Values estimated by a neural network for possibly hypothetical materials (not calculations).

ML-r2SCAN+rVV10 run on Ba₂ZrS₄(001) (I4/mmm) on top of Ca₄Sb₂O(001) (I4/mmm) (remark: this method failed a lab check) finished: work of separation = 0.7 J/m²
ML-r2SCAN+rVV10 run on ZrO₂(111) (Fm3̄m) on top of Ba₃As₂O₈(0001) (R3̄m) (remark: this method failed a lab check) finished: work of separation = 0.3 J/m²
ML-r2SCAN+rVV10 run on LaMg(110) (Pm3̄m) on top of BaO(100) (Fm3̄m) (remark: this method failed a lab check) finished: work of separation = 1.0 J/m²
ML-r2SCAN+rVV10 run on Pbcn W2C(101) on Pnma LaGaO3(110) (remark: this method failed a lab check) finished: work of separation = 2.5 J/m²
ML-r2SCAN+rVV10 run on Pnma PtGe(001) on P63/mmc AgCoO2(0001) (remark: this method failed a lab check) finished: work of separation = 2.2 J/m²
ML-r2SCAN+rVV10 run on V₂AlC(0001) (P6₃/mmc) on top of KF(100) (Fm3̄m), lattice match 2 (remark: this method failed a lab check) finished: work of separation = 0.4 J/m²
ML-r2SCAN+rVV10 run on SiGe(110) (F4̄3m) on top of CdS(110) (F4̄3m) (remark: this method failed a lab check) finished: work of separation = 1.6 J/m²
ML-r2SCAN+rVV10 run on MoS₂(0001) (R3m) on top of InSe(0001) (P6₃/mmc) (remark: this method failed a lab check) finished: work of separation = 0.3 J/m²